# A fitted model's guesses for known or invented materials

We ran ML-r2SCAN+U on tetragonal Cu2NiBr6 (P42/mnm, no. 136) and found that its resistivity scaling figure of merit ρλ for the best axis is 78 ×10⁻¹⁶ Ω m². We ran ML-r2SCAN meta-GGA on Mg3IrGa3 (C2/m) and found that its resistivity scaling figure of merit ρλ for the best axis is 10 ×10⁻¹⁶ Ω m². When Ba4As2Br (R-3m) is calculated with ML-r2SCAN+rVV10, the resistivity scaling figure of merit ρλ for the best axis is 70 ×10⁻¹⁶ Ω m². When tetragonal Y4Pt4La (I4/mmm, no. 139) is calculated with ML-r2SCAN meta-GGA, the resistivity scaling figure of merit ρλ for the best axis is 13 ×10⁻¹⁶ Ω m². We ran ML-r2SCAN meta-GGA on monoclinic LaPtNb2Si (P21/c, no. 14) and found that its resistivity scaling figure of merit ρλ for the best axis is 18 ×10⁻¹⁶ Ω m². When tetragonal Hf2VN4 (P4/nmm, no. 129) is calculated with ML-r2SCAN meta-GGA, the resistivity scaling figure of merit ρλ for the best axis is 20 ×10⁻¹⁶ Ω m². When monoclinic InIrZn11 (C2/m, no. 12) is calculated with ML-r2SCAN meta-GGA, the resistivity scaling figure of merit ρλ for the best axis is 12 ×10⁻¹⁶ Ω m². When orthorhombic MgPtSi (Pnma, no. 62) is calculated with ML-r2SCAN meta-GGA, the resistivity scaling figure of merit ρλ for the best axis is 12 ×10⁻¹⁶ Ω m². We ran ML-r2SCAN meta-GGA on monoclinic SrPt3Sb2 (C2/m, no. 12) and found that its resistivity scaling figure of merit ρλ for the best axis is 15 ×10⁻¹⁶ Ω m². When TcN2 (P21/c) is calculated with ML-r2SCAN meta-GGA, the resistivity scaling figure of merit ρλ for the best axis is 181 ×10⁻¹⁶ Ω m². When PdCuSn2 (P21/m) is calculated with ML-r2SCAN meta-GGA, the resistivity scaling figure of merit ρλ for the best axis is 10 ×10⁻¹⁶ Ω m². When tetragonal Mg2TaMn9 (P4/mmm, no. 123) is calculated with ML-r2SCAN meta-GGA, the resistivity scaling figure of merit ρλ for the best axis is 18 ×10⁻¹⁶ Ω m². When PdRh14Au (Amm2) is calculated with ML-r2SCAN meta-GGA, the resistivity scaling figure of merit ρλ for the best axis is 5.5 ×10⁻¹⁶ Ω m². We ran ML-r2SCAN meta-GGA on orthorhombic RuAlAs2 (Cmcm, no. 63) and found that its resistivity scaling figure of merit ρλ for the best axis is 16 ×10⁻¹⁶ Ω m². When MoCrNiZn (Pmmm) is calculated with ML-r2SCAN meta-GGA, the resistivity scaling figure of merit ρλ for the best axis is 11 ×10⁻¹⁶ Ω m². We ran ML-r2SCAN meta-GGA on orthorhombic Sr2Au3Zn5 (Ibam, no. 72) and found that its resistivity scaling figure of merit ρλ for the best axis is 14 ×10⁻¹⁶ Ω m². When V4MgC2 (Cmcm) is calculated with ML-r2SCAN meta-GGA, the resistivity scaling figure of merit ρλ for the best axis is 12 ×10⁻¹⁶ Ω m². When orthorhombic La6Au2Al (Immm, no. 71) is calculated with ML-r2SCAN meta-GGA, the resistivity scaling figure of merit ρλ for the best axis is 26 ×10⁻¹⁶ Ω m². When orthorhombic Fe3MnP3 (Cmcm, no. 63) is calculated with ML-r2SCAN meta-GGA, the resistivity scaling figure of merit ρλ for the best axis is 18 ×10⁻¹⁶ Ω m². We ran ML-r2SCAN meta-GGA on monoclinic Sr3PtAu (P21/c, no. 14) and found that its resistivity scaling figure of merit ρλ for the best axis is 34 ×10⁻¹⁶ Ω m². When rhombohedral BaCa2Ga2Al2 (R-3m, no. 166) is calculated with ML-r2SCAN meta-GGA, the resistivity scaling figure of merit ρλ for the best axis is 26 ×10⁻¹⁶ Ω m². We ran ML-r2SCAN meta-GGA on tetragonal BaRu2Si2B (P4/mmm, no. 123) and found that its resistivity scaling figure of merit ρλ for the best axis is 18 ×10⁻¹⁶ Ω m². We ran ML-r2SCAN meta-GGA on monoclinic Ba3Al4Zn2 (C2/m, no. 12) and found that its resistivity scaling figure of merit ρλ for the best axis is 21 ×10⁻¹⁶ Ω m². We ran ML-r2SCAN meta-GGA on orthorhombic Bi5Si2 (Ibam, no. 72) and found that its resistivity scaling figure of merit ρλ for the best axis is 18 ×10⁻¹⁶ Ω m².